These calculated values have been blurred a little, so none is exact.

The entry for NbB on 6H-SiC(000-1) (remark: this method failed its lab check) records the approximate r2SCAN with HSE06 band edges electron Schottky barrier as 1.4 eV.
When a rhombohedral Bi₂Te₂Se (0001)/orthorhombic Ag₅SbS₄ (110) junction is treated with approximate r2SCAN+rVV10 with HSE06 band edges, the band offset CBM(Bi₂Te₂Se) − CBM(Ag₅SbS₄) is -0.4 eV.
Method: approximate r2SCAN; property: free energy of solute segregation to grain boundaries; structure: Ga in Ag at 900 K; value: about 0.0 eV.
Modelling a Σ = 7 (123) CSL boundary in iridium decorated with P in interstice 2 and N in interstice 3 with approximate r2SCAN, one finds that the average segregation energy per defect is about -2.7 eV.
The approximate r2SCAN+rVV10 value of the separation energy per unit area for the Mg₂Tl₂Se₅ bilayer (remark: this method failed a lab check: work of separation) is 0.52 J m⁻².
In this work, the lowest energy found relative to the nearest-neighbour configuration for defects 3.56 Å apart in charge state +1 for the complex formed by a substitutional oxygen impurity and a substitutional boron impurity in cubic diamond (C) at the approximate r2SCAN level is about 2.16 eV.
Next is Cr₃Ge on a β-Ga₂O₃ (001) substrate (remark: this method failed its lab check), where approximate r2SCAN with HSE06 band edges puts the electron Schottky barrier at about 0.14 eV.
Q: What is the approximate HSE06 binding energy Eb (neutral pair from neutral constituents, positive means attraction) for the complex formed by an interstitial lithium atom and a hafnium dopant on a silicon site in α-quartz SiO₂ (P3₂21)? A: 1.37 eV.
For the complex formed by an interstitial hydrogen atom and a tantalum dopant on a hafnium site in m-HfO₂, the metastable donor level (+/0) below Ec at the approximate HSE06 level of theory is about 2.91 eV.
Next is the O interstitial at the interface between Ge and the Si(001) substrate (impurity sheet density 1.69×10¹⁴ cm⁻²) (remark: a nearly equal site gives another shift), where approximate r2SCAN puts the segregation energy relative to bulk germanium at -1.7 eV.
Density functional theory with approximate r2SCAN+rVV10 puts the interface separation energy for the vanadium (110)–anti-anatase-type dimolybdenum nitride (100) interface (remark: this method failed its lab check) at 5.29 J m⁻².
Estimated free energy of solute segregation to grain boundaries for silver in iridium at 850 K (approximate r2SCAN): about -0.88 eV.
The approximate HSE06 number for the binding energy Eb (neutral pair from neutral constituents, positive means attraction) of Sb on Si's site next to interstitial O in diamond cubic Si (Fd-3m) is 0.17 eV.
Estimated binding energy Eb (neutral pair from neutral constituents, positive means attraction) for the complex formed by a zirconium dopant on a gallium site and a titanium dopant on a gallium site in beta-Ga₂O₃ (C2/m) (approximate HSE06): 0.22 eV.
The approximate HSE06 with spin–orbit coupling value of the band offset VBM(MgSe) − VBM(Hg₀.₃₇₅Zn₀.₆₂₅Se) for magnesium selenide/HgZnSe (Hg fraction 0.375) grown on InP(001) is -1.03 eV.
The electron Schottky barrier obtained with approximate r2SCAN+rVV10 with HSE06 band edges for monolayer MoSSe (S side down) on Rh(100) (remark: this method failed a lab check: a barrier's change between two contacts, against spectra) is 0.71 eV.
As for interstitial arsenic (Asᵢ) diffusion in BN (P6₃/mmc, hexagonal, 1- charge state), the energy barrier for migration within the (0 0 1) plane with approximate r2SCAN comes out at about 0.55 eV.
The value we adopt for the approximate r2SCAN migration barrier along [1 0 0] of interstitial manganese (Mnᵢ) diffusion in HfZrO₄ (Pc, ordered ferroelectric, neutral charge state, unpaired electrons: 1) (remark: If the spin changes on the way, to 3 unpaired electrons, the barrier in r2SCAN could be as low as 1.76 eV; If the spin changes on the way, to 3 unpaired electrons, the barrier in HSE06 could be as low as 1.50 eV) is about 2.49 eV.
